Machine-learning estimates, not calculations

[ML-r2SCAN+rVV10] Mo2GaC(0001) (P63/mmc)/BiAlO3(11-20) (R3c) (remark: this method failed a lab check: work of separation): work of separation W_sep = 3.16 J/m^2
[ML-r2SCAN+rVV10] NbP(101) (I41md)/Ba5Ta4O15(0001) (P-3m1) (remark: this method failed a lab check: work of separation): work of separation W_sep = 0.36 J/m^2
[ML-r2SCAN+rVV10] Ti(0001)/RhSi(110) interface (remark: this method has passed no lab check, and failed one on pairs that react): work of separation W_sep = 4.28 J/m^2
[ML-r2SCAN+rVV10] Ag(111) (Fm-3m)/CoAl(111) (Pm-3m): work of separation W_sep = 2.7 J/m^2
[ML-r2SCAN+rVV10] SnTe(110) (Fm-3m)/RuSb2(110) (Pnnm): work of separation W_sep = 0.72 J/m^2
[ML-r2SCAN+rVV10] ZrO2(210) (Pca21)/BaGeF6(11-20) (R-3m): work of separation W_sep = 0.57 J/m^2
[ML-r2SCAN+rVV10] P42/mnm IrO2(101) on Fd-3m ZrMo2(100): work of separation W_sep = 5.16 J/m^2
[ML-r2SCAN+rVV10] I41/amd YPO4(110) on Pmn21 Cu2ZnSiS4(110): work of separation W_sep = 0.7 J/m^2
[ML-r2SCAN+rVV10] OsAs2(010) (Pnnm)/WS2(0001) (P63/mmc): work of separation W_sep = 0.45 J/m^2
[ML-r2SCAN+rVV10] TaTe2(20-1) (C2/m)/CuInSe2(110) (I-42d) (remark: this method failed a lab check: work of separation): work of separation W_sep = 0.28 J/m^2
[ML-r2SCAN+rVV10] CuGaO2(01-12) (R-3m)/ZnGa2Te4(100) (I-4): work of separation W_sep = 0.32 J/m^2
[ML-r2SCAN+rVV10] TaN(100) (Fm-3m)/LaPd3(100) (Pm-3m): work of separation W_sep = 2.67 J/m^2